Wherever a method is named below, the value is a machine-learned estimate of what it would give, not a calculation or measurement. Some random noise has been added.

Entry for Pt on Ge's site next to Ti on Ge's site in diamond-cubic Ge (Fd-3m): estimated HSE06 E_b (isolated defects minus complex) for neutral pair from neutral constituents = about 1.29 eV.
For the E_b (energy cost of separating the pair) for neutral defects for the complex formed by substitutional Se on the Si site and a Mn interstitial in zinc blende Si0.5Ge0.5 (F-43m, ordered alloy), the estimated HSE06 value is 0.61 eV.
The estimated r2SCAN number for the interfacial segregation energy (energy at the preferred interface site, taking the semiconductor interior as zero) of In on a host lattice site at the interface that SiGe(110) forms with ScGa (remark: an idealized interface) is about -1.2 eV.
The complex binding energy (neutral defects, energy cost of separating the pair) for the complex formed by an interstitial platinum atom and tungsten at the germanium position in α-quartz germanium dioxide (P3121, #152), according to estimated HSE06, is 4.3 eV.
For a vacancy of Sn next to interstitial Cr in alpha-SnO (P4/nmm), the estimated HSE06 pair binding energy for neutral defects (positive means attraction) is 1.99 eV.
In estimated r²SCAN+rVV10, the work of separation (relaxed separated slabs minus the joined interface, per unit area, with the impurity on its preferred side) associated with the Au(001)/SnO₂(100) (rutile type) interface after the addition of 0.45 ML of F (remark: this method failed a lab check: a work of adhesion's change between two substrates) is about 2.0 J/m².
With exchange and correlation described by estimated r²SCAN+rVV10, the relaxed film-substrate work of separation for TiAl(101) deposited over C at 0.90 monolayer coverage on Hf-terminated SrHfO₃(101) (orthorhombic perovskite type) (remark: this method failed a lab check: a work of adhesion's change between two substrates) is 0.8 J/m².
Estimated HSE06 puts the total association energy (energy released when the vacancy and all dopants come together, all species neutral) for the vacancy-centred Bi2N2V cluster in diamond cubic Si (Fd-3m) at about 8.8 eV.
Here the interfacial dopant segregation energy for an interstitial Na atom at the buried interface of Nb₃Ga (relaxed from COD 1522559)-covered Ge(110) (remark: an idealized interface) is given by estimated r2SCAN as -0.32 eV.
Method: estimated r2SCAN; property: segregation energy (dopant energy at the best interface site minus that inside the semiconductor); structure: the Ag interstitial placed at the TiPt₃ (relaxed from COD 1539263)-on-Si(110) interface (remark: an idealized interface); value: about -2.0 eV.
The estimated HSE06 number for the binding energy (positive if they attract) (between neutral defects) of the Mg_{Si}–W_{Si} pair in Si is 1.26 eV.
We report the estimated r2SCAN interfacial segregation energy for a single S atom replacing Si at the interface between RhGe and Si(100) (remark: an idealized interface) as about -1.9 eV.
